- Ni13Pt3 (space group Amm2), (100) surface: ML-RPBE RPBE adsorption energy of CH$_{3}$ 0.6 eV